Hi all, just a reminder that the ML-estimated Debye temperature θ_D of KNiN (potassium nickel nitride) is 280 K.